Rough figures, taken from calculations and perturbed at random

crystal & space group & case & functional & remark & result \\
\hline
metallic silver & - & V(Ag)-mediated Pt(Ag) diffusion & approximate r²SCAN & - & migration energy (Em) for three-dimensional transport 0.88 eV \\
HfZrO4 & Pc & Br migration by the interstitial mechanism, ordered ferroelectric, charge +1 & approximate HSE & - & migration energy (Em) parallel to [0 0 1] 1.56 eV \\
SiGe & F-43m & S migration by the interstitial mechanism, ordered zinc-blende, charge 0 & approximate r²SCAN & The program warned of excitonic_instability at the lowest form or on the highest hop, so an electronic state may not be the lowest; At the highest saddle the closed shell isn't the lowest electronic state & migration energy (Em) for three-dimensional transport 1.98 eV \\
ZnTe & F-43m & H migration by the interstitial mechanism, zinc-blende, charge -1 & approximate HSE & - & migration energy (Em) for three-dimensional transport 1.01 eV \\
aluminium nitride & - & helium diffusing interstitially, neutral charge state & approximate r²SCAN & - & migration energy (Em) parallel to [0 0 1] 1.6 eV \\
Sc2O3 & Ia-3 & Cr migration by the interstitial mechanism, bixbyite, charge +3, unpaired electrons: 3 & approximate r²SCAN & r2SCAN's barrier changed by -0.40 eV from the smaller supercell to the larger, so it may not be converged in the cell's size & migration energy (Em) for three-dimensional transport 2.23 eV \\
elemental silicon & - & boron diffusing interstitially, 1- charge state & approximate r²SCAN & - & migration energy (Em) for three-dimensional transport 0.52 eV \\
indium monophosphide & - & V(P)-mediated S(P) diffusion, neutral charge state & approximate r²SCAN & - & migration energy (Em) for three-dimensional transport 1.94 eV \\
hexagonal boron nitride & - & zirconium diffusing interstitially, 2+ charge state, unpaired electrons: 2 & approximate r²SCAN & - & migration energy for two-dimensional diffusion in the (0 0 1) plane 1.04 eV \\
α-quartz germanium(IV) oxide & - & arsenic diffusing interstitially, 1- charge state & approximate HSE & - & barrier to migration along, but not necessarily only along, [0 0 1] 1.52 eV \\
anatase titanium(IV) oxide & - & argon diffusing interstitially, neutral charge state & approximate r²SCAN & - & migration energy (Em) for three-dimensional transport 0.31 eV \\
titanium(III) nitride & - & V(N)-mediated As(N) diffusion & approximate r²SCAN & - & migration energy (Em) for three-dimensional transport 3.77 eV \\
zircon-type ZrSiO4 & - & palladium diffusing interstitially, neutral charge state & approximate r²SCAN & - & migration energy (Em) parallel to [0 0 1] 0.1 eV \\
β-trisilicon tetranitride & - & iron diffusing interstitially, neutral charge state, unpaired electrons: 2 & approximate r²SCAN & - & migration energy (Em) parallel to [0 0 1] 0.31 eV \\
garnet Y3Al5O12 & - & molybdenum diffusing interstitially, 3+ charge state, unpaired electrons: 3 & approximate HSE & - & migration energy (Em) for three-dimensional transport 1.83 eV \\
rhombohedral lithium metatantalate & - & nickel diffusing interstitially, neutral charge state & approximate r²SCAN & - & migration energy for two-dimensional diffusion in the (0 0 1) plane 0.43 eV \\